Rough figures, taken from calculations and perturbed at random

Compound, Space group, Case, Theory, Remark, Neutral complex dissociation energy [eV]
monoclinic HfO2, P21/c, N replacing an O atom beside substitutional C on the O sublattice, approximate HSE06, a level of C_O–N_O may be missing, 2.53